(10-11) FeCo3Ru2 surface (space group P-3m1) by ML-r2SCAN -> surface energy per unit area 2.61 J/m2
ScAg/beryllium telluride (001) Schottky junction by ML-r2SCAN -> interface energy -0.38 J/m2
Cs8TaSn3Br19F5 (space group Ima2) by ML-r²SCAN+rVV10 -> K0 13.5 GPa
amorphous Ga0.6P0.4O1.9 on monolayer WSe2 by ML-r²SCAN with hybrid band edges (remark: a learned potential made the glass; this method failed a lab check) -> barrier height for electrons going from WSe2 to Ga0.6P0.4O1.9 0.41 eV